Calculated results with some random noise added

cobalt disilicide (CoSi₂) (space group Fm3̄m, cubic), vacancy-mediated Ag diffusion on the Co sublattice, fluorite-type by approximate r²SCAN -> barrier to long-range migration in three dimensions 2.67 eV
Al2O3 (space group C2/m), Co migration by the interstitial mechanism, θ-phase, charge 0, unpaired electrons: 1 by approximate r²SCAN -> migration barrier along [0 1 0] 0.46 eV
scandium(III) oxide (Sc₂O₃) (space group Ia3̄, cubic), Au diffusing interstitially, bixbyite, 1+ charge state by approximate r²SCAN -> barrier to long-range migration in three dimensions 1.65 eV
yttrium oxide fluoride (YOF) (space group R3̄m, rhombohedral), P diffusing interstitially, rhombohedral, 5+ charge state by approximate r²SCAN (remark: r2SCAN's barrier changed by -0.77 eV from the smaller supercell to the larger, so it may not be converged in the cell's size; In r2SCAN another form that isn't compact lies up to 0.1 eV below the one that the barrier counts from; In r2SCAN the search met a form with two or more host atoms on other elements' sites, 4.0 eV under the path's top; The r2SCAN search in 96 sites also met a path whose top is at only about 1.8 eV; The lowest form's or the saddle's largest moves, in the smaller cell and then in HSE06, add up to over 0.8 Å, so HSE06's value is less sure) -> migration barrier within the (0 0 1) plane 2.62 eV
gallium(III) nitride (GaN) (space group P6₃mc, hexagonal), Br diffusing interstitially, wurtzite, 1+ charge state by approximate r²SCAN (remark: In r2SCAN a form with the displaced host atom further from the guest, or the host further rearranged, lies up to 0.2 eV below the lowest compact form) -> migration barrier within the (0 0 1) plane 0.62 eV